Properties predicted by machine learning for possibly hypothetical materials

With ML-r2SCAN+rVV10, we obtain for amorphous silicon-carbon-nitrogen-hydrogen (25 at.% Si, 36 at.% C, 12 at.% N and 27 at.% H, 2.221 g/cm3) (remark: a learned potential made the glass) an average distance between bonded atoms of 1.773 angstrom. With ML-r2SCAN, we obtain for rhombohedral AlB (R3m) a zero-point energy of 82 meV per atom.